Learned estimates of DFT results for materials that may not exist:

ML-r2SCAN+U predicts that AgCr2F8Sr (I4/mcm, #140) has a valence-band hole effective mass of 15.3 m0. ML-r2SCAN+U predicts that CrNi5O24P6 (R3, #146) has a valence-band hole effective mass of 11.6 m0.